Predictions of a model fitted to DFT for materials that may not exist (not calculations).

According to ML-PBEsol, hexagonal Sc3PdAuIn3 (space group P-6) has a ΔE_f of -0.70 eV atom⁻¹.
According to ML-r2SCAN+U, Ca6Co3FeO12 (space group C2) has a shear modulus μ of 75 GPa.
According to ML-r2SCAN, Ba21Sr3Mg8O32 (space group I-43m) has a bulk modulus B_0 of 76 GPa.
According to ML-r2SCAN, monoclinic SrGa6Si6Ge2Pt2 (space group C2/m) has a ΔE_f of -0.30 eV atom⁻¹.